| Formula | Symmetry | Theory | Result |
|---|---|---|---|
| Ba3Ce8GeTe4Se4 | R3m | ML-r2SCAN+rVV10 | transverse wave speed c_T 2.1 km/s |
| C14H14N12O6Zn | P-1, no. 2 | ML-r2SCAN+rVV10 | predicted rate of change of the minimum vertical gap with the natural logarithm of volume 0.8 eV |
| SrRuSi3 | I4mm, no. 107 | ML-r2SCAN meta-GGA | solar absorptance at zero transmittance 37 % |
| Gd16Bi15PO48 | R3, no. 146 | ML-r2SCAN meta-GGA | modulus of elasticity 93 GPa |